Crystal  Space group  Case  Functional  Remark  Result
Ge/InGaAs (In content 18.75%) heterojunction, coherently strained to (001)-oriented AlAs<sub>0.25</sub>P<sub>0.75</sub>  -  -  ML-HSE06+SOC  this method failed a lab check  hole barrier from the first layer into the second 0.54 eV
FeNbO4  C2/m  -  ML-r2SCAN+U and HSE06  -  static dielectric constant 18.8
Hf2TiPt9  P4/mmm  -  ML-DFT-r2SCAN  -  estimated band gap 0.00 eV
LiN<sub>2</sub>O<sub>2</sub>  #12  nitrogen vacancy  ML-r2SCAN with HSE06 band edges  further charges may be stable  transition level above valence band (0/-1) 2.83 eV